# Predictions of a model fitted to DFT for materials that may not exist

ML-r2SCAN+U run on Bi2MnO4 (space group P21/c) finished: mean electron mass = 0.85 electron masses
ML-r2SCAN+rVV10 with HSE06 band edges run on Pm-3m YbIn(100) on Fd-3m Si(100) (remark: this method failed a lab check) finished: electron barrier = 0.43 eV
ML-HSE06 run on CdClS2Sb (space group Pnma, orthorhombic), Ge substitutional on Sb (remark: further charges may be stable) finished: transition level above valence band (0/-1) = 0.68 eV
ML-HSE06 run on Lu4Tl2BiB7 (space group R-3) finished: estimated band gap = 0.00 eV
ML-r2SCAN with HSE06 band edges run on YIn on AlGaN2(000-1) (remark: this method failed a lab check) finished: electron barrier = 1.60 eV
ML-r2SCAN run on largely disordered Tl3Ta on a-ZrO2 (remark: a learned potential made the glass) finished: unrelaxed work of separation = 1.08 J/m²
ML-HSE06 run on Ca7CdO16Zn8 (space group Cm, monoclinic) finished: estimated band gap = 3.26 eV
ML-r2SCAN run on amorphous SiO2/HfO2 with an oxide layer of 50% B and 50% Pr (remark: a learned potential made the glass; this method failed a lab check; the HfO2 is largely crystalline) finished: threshold shift = -0.423 V
ML-r2SCAN run on amorphous Si39Al21Ta21Y19 oxide (remark: a learned potential made the glass) finished: formation energy = -3.13 eV/atom
ML-r2SCAN+rVV10 run on RbK4CuAs2 (space group P63/mmc) finished: mean linear thermal expansion at 300 K = 27.9 ppm/K
ML-r2SCAN with HSE06 band edges run on ErPt3 on c-BN(110) (remark: this method failed a lab check; 4f levels left out) finished: electron barrier = 2.65 eV
ML-r2SCAN+rVV10 with HSE06 band edges run on Sn3O4 (space group P21/c), F on O's site, in the growth that favours it most (remark: further charges may be stable) finished: formation energy with Fermi level in mid gap = 0.39 eV
ML-r2SCAN run on InNbO3 (space group P41212, tetragonal) finished: static permittivity = 68
ML-HSE06 run on melt-quenched amorphous Si-La-Al-O-N (cation ratio Si:La:Al = 41:37:22, N/(N+O) = 0.06) (remark: a learned potential made the glass) finished: estimated gap with tail states = 5.02 eV
ML-r2SCANh run on AsLaS4 (space group I41/a, tetragonal) finished: static permittivity = 12.9
ML-r2SCAN+rVV10 run on Al-terminated AlB2 (0001) with a Ni (001) overlayer (remark: this method failed a lab check) finished: work of separation = 4.47 J/m²
ML-HSE06 run on Mo2O9Zn3 (space group P21/m, monoclinic) finished: static permittivity = 8.2
ML-r2SCAN+rVV10 with HSE06 band edges run on As3Ga4Sb (space group P-43m, cubic), As interstitial, Δμ at the growth limit of lowest defect ΔHf (remark: further charges may be stable) finished: formation energy with Fermi level in mid gap = 3.51 eV
ML-r2SCAN run on a-Zr–Co–B (63 at.% Zr, 34 at.% Co and 3 at.% B) (remark: a learned potential made the glass) finished: density = 7.16 g/cm³
ML-r2SCAN, quasi-harmonic to first order run on cubic Laves phase CaRh2 finished: mean linear thermal expansion at 300 K by r2SCAN = 11.2 10⁻⁶/K
ML-r2SCAN run on MoTi4V2 (space group R-3m, rhombohedral) finished: estimated band gap = 0.00 eV
ML-r2SCAN run on V (space group I-43m), dilute Al solute finished: heat of solution from its element = -0.80 eV
ML-r2SCAN run on O4Sc2Zn (space group Fd-3m, cubic) finished: mean linear thermal expansion at 300 K = 7.3 ppm/K
ML-r2SCAN+U run on K2NiSnO4 (space group P2/m) (remark: without LO-TO splitting) finished: top optical phonon = 575 cm⁻¹
ML-r2SCAN run on GePt3Sr (space group I4mm, tetragonal) finished: resistivity at 300 K = 16.8 μΩ cm
ML-r2SCAN run on NiGe6 (space group P-3m1) finished: energy of formation = 0.02 eV per atom
ML-r2SCAN with HSE06's shift run on melt-quenched amorphous titanium silicon oxide (Si/(Ti+Si) = 0.16) (remark: a learned potential made the glass; this method failed a lab check) finished: estimated Tauc gap = 4.11 eV
ML-HSE06 run on MnO8Te3 (space group Pmc21, orthorhombic) finished: estimated band gap = 3.13 eV
ML-r2SCAN run on Cu5Sn2Te7 (space group C2, monoclinic), Cu and Sn on each other's sites, charge: 0 finished: energy to exchange two nearby atoms = 0.90 eV
ML-r2SCAN with HSE06 band edges run on MoSi2 on N-terminated diamond(111) (remark: this method failed a lab check) finished: electron barrier = 1.24 eV
ML-r2SCAN+rVV10 run on amorphous Ge24Se76 (remark: a learned potential made the glass) finished: density = 4.13 g/cm³
ML-r2SCAN run on melt-quenched amorphous Hf-B-O-N (cation ratio Hf:B = 55:45, N/(N+O) = 0.32) (remark: a learned potential made the glass) finished: static dielectric constant = 14.5